Learned estimates of DFT results for known or invented materials (not first-principles results)

With ML-r²SCAN, we obtain for intermetallic Mg$_2$Pt$_3$Sn$_2$ (R3m) a T$_{vis}$ of a 10 nm film of 38 %.
Calculations on cerium sulfide (CeS$_2$) (C2/m) with ML-r²SCAN+rVV10 and r²SCAN yield a highest polar LO phonon frequency of 347 cm⁻¹.